Calculated results with some random noise added

crystal & symmetry & case & method & remark & result \\
\hline
bulk 2H-molybdenum disulfide & - & diffusion of S-site O via S vacancies, neutral charge state & approximate r2SCAN meta-GGA & At the highest saddle the closed shell isn't the lowest electronic state; If the spin changes on the way, to 2 unpaired electrons, the barrier in r2SCAN could be as low as 2.74 eV; If the spin changes on the way, to 2 unpaired electrons, the barrier in HSE06 could be as low as 2.54 eV & (0 0 1) in-plane migration barrier 2.97 eV \\
AlAs & F-43m & O migration by the interstitial mechanism, zinc-blende, charge 0 & approximate r2SCAN meta-GGA & The program warned of excitonic_instability at the lowest form or on the highest hop, so an electronic state may not be the lowest & 3D migration barrier 1.67 eV \\